Rough figures, taken from calculations and perturbed at random

monoclinic HfO2, Mg on the Hf site paired with a Sc_Hf substitution by approximate HSE06 => ε(0/-1) referenced to the valence band edge 0.73 eV
wurtzite AlN (P63mc), C on N's site next to Ca on Al's site by approximate HSE06 => Fermi-level-dependent binding energy at mid-gap -0.67 eV
diamond cubic Si, S-on-Si substitution with As substituting for Si as its nearest neighbour by approximate HSE06 => transition level for +1/0 relative to the VBM 1.47 eV
rutile GeO2 (P42/mnm), 1NN complex of Ga on the Ge sublattice with a single Al atom replacing Ge by approximate HSE06 => energy released by the reaction Al_Ge(0) + Ga_Ge(0) → Al_Ge–Ga_Ge(0) 0.5 eV
sphalerite ZnTe, Cl at a site normally held by Te with substitutional P on the Te site as its nearest neighbour by approximate HSE06 (remark: the host may rearrange around Cl_Te–P_Te(-2)) => transition level above valence band (0/-2) 2.21 eV
2H-WSe2, Nb at a W site paired with the W vacancy by approximate HSE06 => stabilization energy of the pair in Nb_W(-1) + v_W(0) + h⁺ → Nb_W–v_W(0) 0.64 eV
4H-SiC, Ga replacing a Si atom next to a Ga_Si substitution by approximate HSE06 => position of the -1/-2 level above the VBM 0.57 eV
alpha-Al2O3 (R-3c), Ti occupying one Al site paired with Y at a site normally held by Al at nearest-neighbour distance by approximate HSE06 => binding energy (positive if they attract) (Fermi level at the valence band's top) 0.16 eV
crystalline InGaZnO4, with Ga and Zn ordered in rows, vacancy on the In sublattice paired with Ga at a site normally held by Zn at nearest-neighbour distance by approximate HSE06 (remark: Ga_Zn–v_In(+2) can rearrange into a lower defect; the host may rearrange around Ga_Zn–v_In(+2); a lower state of Ga_Zn–v_In(+2) may be missing; Ga_Zn–v_In can rearrange into a lower defect; the host may rearrange around v_In(0)) => binding energy for Ga_Zn(+1) + v_In(0) + h⁺ → Ga_Zn–v_In(+2) 0.22 eV
MgO (Fm-3m), extra H atom between lattice sites and the V_O defect on neighbouring sites by approximate HSE06 (remark: the atom fills the vacancy) => binding energy of the +1 complex 3.9 eV
monoclinic Ga2O3, complex of a N_O substitution and S at an O site by approximate HSE06 => binding energy with pair and constituents neutral 0.42 eV
GaSb (F-43m), Ti(i) in the +1 charge state, zinc-blende, unpaired electrons: 3 by approximate r2SCAN (remark: The search reached its limit of time before it had tried every likely hop, so a lower path is likelier than usual) => activation energy for migration (in all three dimensions) 0.78 eV
diamond-cubic Ge (Fd-3m), P atom occupying a Ge site next to P replacing a Ge atom by approximate HSE06 => binding energy of the pair in charge state +1 -0.2 eV
monoclinic ZrO2, Si_Zr-F_i complex by approximate HSE06 (remark: Si_Zr–F_i(+1) can rearrange into a lower defect; Si_Zr–F_i can rearrange into a lower defect; the host may rearrange around Si_Zr–F_i(+1); the host may rearrange around Si_Zr–F_i(+2)) => transition level below conduction band (+2/+1) 4.33 eV
BN (F-43m), Y substituting B and migrating via a B vacancy [-3], zinc-blende by approximate r2SCAN => energy barrier for diffusion (excluding formation) (in all three dimensions) 5.07 eV
wurtzite GaN, Al on Ga's site next to interstitial N by approximate HSE06 => complex binding energy, Al_Ga(0) + N_i(+3) → Al_Ga–N_i(+3) 0.11 eV
cubic Y2O3 (Ia-3), complex of a Zr atom occupying an Y site and the O vacancy by approximate HSE06 => binding energy for Zr_Y(+1) + v_O(+1) → Zr_Y–v_O(+2) -0.11 eV
bixbyite In2O3, Hf on the In sublattice in the first coordination shell of the In monovacancy by approximate HSE06 (remark: the host may rearrange around Hf_In–v_In(+1)) => defect-pair binding energy for Hf_In(+1) + v_In(0) → Hf_In–v_In(+1) 0.75 eV
HfZrO4, interstitial Co atoms [0], ordered ferroelectric, unpaired electrons: 1 by approximate r2SCAN => migration energy (along [1 0 0]) 1.5 eV
AlAs, S_As–V_As complex in charge state -2, zinc-blende by approximate r2SCAN => migration barrier (in all three dimensions) 3.03 eV
litharge-type SnO, F-on-O substitution directly beside the Sn monovacancy by approximate HSE06 => Fermi-level-dependent binding energy at the conduction band's bottom 0.67 eV
zircon, ZrSiO4, La_Zr-P_Si pair by approximate HSE06 => reaction energy gain for La_Zr(-1) + P_Si(+1) → La_Zr–P_Si(0) 0.53 eV
orthorhombic Si2N2O, C_N-N_O complex by approximate HSE06 => binding energy for C_N(-1) + N_O(-1) → C_N–N_O(-2) -0.96 eV
wurtzite ZnO, F on O's site next to Sn on Zn's site by approximate HSE06 => +3/+1 ionization level above the VBM 1.12 eV
cubic GaAs, In-on-Ga substitution as a nearest neighbour of one Se atom in place of a host As atom by approximate HSE06 => binding energy (positive if they attract) (Fermi level at the valence band's top) 0.03 eV
HfSiO4 (I41/amd), Si on the Hf site by approximate HSE06 => ε(-1/-2) − E_V 5.11 eV
zinc-blende SiGe (F-43m), interstitial H, an ordered alloy by approximate HSE06 => thermodynamic charge transition level (+1/-1) from the valence band 0.14 eV